Estimated by a model fitted to DFT

wurtzite gallium nitride in P63mc, #186, As–As complex (As_N–As_Ga)
functional: surrogate DFT-HSE06
E_b for neutral pair from neutral constituents (positive if bound): 0.79 eV

diamond cubic Si in Fd-3m, Bi on Si's site next to interstitial vanadium (V, which isn't a vacancy)
functional: estimated DFT-HSE06
E_b for Bi_Si• + vanadium_i× -> (Bi_Si-vanadium_i)• (positive if bound): 0.25 eV